Surrogate-model predictions (not first-principles results):

| Formula | Space group | Theory | Result |
|---|---|---|---|
| Na2HgCl4 | Cmmm | ML-r2SCAN+rVV10 | mean electron mass 0.6 m_e |
| orthorhombic Nb6Br13F | Aea2 | ML-hybrid DFT (HSE06) | estimated band gap 1.2 eV |
| CoNi3As8 | R-3 | ML-hybrid DFT (HSE06) | estimated band gap 0.0 eV |
| LiBrO3 | P213 | ML-DFT (r2SCAN) | electronic permittivity 2.9 |